formula; method; remark; n-type Schottky barrier [eV]
NbSn2/zinc oxide (10-10); ML-r²SCAN with HSE06 band edges; this method failed a lab check; -0.09
RuSb/zinc sulfide (110); ML-r²SCAN with HSE06 band edges; this method failed a lab check; 1.79